Machine-learning estimates for materials that may not exist (not simulated directly):

Lu3ScGe4B4O20 (space group P21/m) was studied in ML-r2SCAN+rVV10, where its bulk modulus equals 172 GPa.

La4C2F5 (space group Immm) was studied in ML-DFT-r2SCAN, where its bulk modulus equals 81 GPa.